Q: What does ML-r²SCAN+rVV10 give for AsRbSe₃ [P2₁/c, no. 14]?
A: The formation energy from the elements is -0.56 eV per atom.

Task: estimate the ML-r2SCAN result for Ac₂CuLiO₂Se₂ [P-4m2, no. 115].
Answer: formation energy from the elements -2.45 eV per atom

Q: What does ML-r2SCAN give for NiRh₃Y₄ [Pm, no. 6]?
A: The formation energy from the elements is -0.73 eV per atom.

Q: What does ML-r2SCAN give for La3Mn9Zn32In3Bi9 [Pnma]?
A: The formation energy from the elements is -0.15 eV per atom.

Task: estimate the ML-r²SCAN+rVV10 result for AgCNO [Cmcm].
Answer: formation energy from the elements -0.11 eV per atom

Task: estimate the ML-r²SCANh result for Cs2LiY6PC3O19 [Pmn21].
Answer: formation energy from the elements -2.94 eV per atom

Q: What does ML-r²SCAN+rVV10 give for Ba₄CsLi₃Sb₃ [P-6m2, no. 187]?
A: The formation energy from the elements is -0.88 eV per atom.

Q: What does ML-r²SCAN+rVV10 give for Ag₂F₈MgSr₂ [Pnn2, no. 34]?
A: The formation energy from the elements is -3.18 eV per atom.

Task: estimate the ML-r²SCAN+rVV10 result for Co₃MnSe₄ [P-3m1, no. 164].
Answer: formation energy from the elements -0.36 eV per atom

Task: estimate the ML-r2SCAN result for La₄Sb₂Tl [Cmcm, no. 63].
Answer: formation energy from the elements -1.06 eV per atom

Q: What does ML-r2SCAN give for S3Au2 [I4/mmm]?
A: The formation energy from the elements is 0.08 eV per atom.

Task: estimate the ML-r2SCAN result for Pt₄Sr [Imma, no. 74].
Answer: formation energy from the elements -0.61 eV per atom

Q: What does ML-r²SCAN+rVV10 give for Ca3Sc [Cmcm]?
A: The formation energy from the elements is 0.11 eV per atom.

Q: What does ML-r²SCAN+U give for CuF₆Sr₂ [Cmce, no. 64]?
A: The formation energy from the elements is -3.48 eV per atom.

Q: What does ML-r²SCAN+rVV10 give for LaTe₃W₃ [P6₃/m, no. 176]?
A: The formation energy from the elements is -0.52 eV per atom.

Task: estimate the ML-PBEsol result for Ca₃Ga₃Ge₂O₁₄P [P321, no. 150].
Answer: formation energy from the elements -2.30 eV per atom

Task: estimate the ML-r2SCAN result for BeLa₂O₄ [Pnma, no. 62].
Answer: formation energy from the elements -3.44 eV per atom

Q: What does ML-r2SCAN give for Ga₂O₃Ta [P2, no. 3]?
A: The formation energy from the elements is -2.06 eV per atom.

Task: estimate the ML-r2SCAN result for BaGe₃KLaO₉ [P-1, no. 2].
Answer: formation energy from the elements -2.45 eV per atom

Q: What does ML-r2SCAN give for Ag₄Cu₂Mg₅ [Pbam, no. 55]?
A: The formation energy from the elements is -0.13 eV per atom.

Task: estimate the ML-r²SCAN+rVV10 result for AuK₄NaP₂ [Cmm2, no. 35].
Answer: formation energy from the elements -0.49 eV per atom

Q: What does ML-PBEsol give for B₃PdSc [P-6m2, no. 187]?
A: The formation energy from the elements is -0.57 eV per atom.

Task: estimate the ML-r²SCAN+rVV10 result for Cl₂HgSb₂Se₂ [C2, no. 5].
Answer: formation energy from the elements -0.53 eV per atom

Q: What does ML-r2SCAN give for RuSc₂Zn [P4/mmm, no. 123]?
A: The formation energy from the elements is -0.55 eV per atom.